Machine-learning estimates, not calculations

crystal; space group; case; method; remark; result
wurtzite GaN; -; defect pair of substitutional Hf on the Ga site and substitutional In on the Ga site; ML-predicted DFT-HSE06; -; binding energy Eb for Hf_Ga (q = +1) + In_Ga (q = 0) -> (Hf_Ga-In_Ga) (q = +1) (positive = bound) 0.02 eV
monoclinic HfO2; P21/c, #14; defect pair of a Li interstitial defect and a Ni interstitial defect; ML-predicted DFT-HSE06; shallow levels aren't counted; (0/-1) acceptor level above the valence band 5.23 eV
3C-SiC; -; defect pair of substitutional P on the Si site and substitutional Te on the Si site; ML-DFT-HSE06; -; binding energy Eb for neutral defects (positive = bound) -0.28 eV
alpha-Al2O3; R-3c, #167; defect pair of substitutional Ga on the Al site and a Cl interstitial defect; ML-DFT-HSE06; shallow levels aren't counted; (+1/0) donor level above the valence band 3.22 eV